According to ML-r²SCAN+rVV10, Cd4MnTe4Se (space group I-4) has an electron effective mass m* of 0.137 m_e.
According to ML-r²SCAN+rVV10, Al3Ag3Te3SeS2 (space group I212121) has an electron effective mass m* of 0.205 m_e.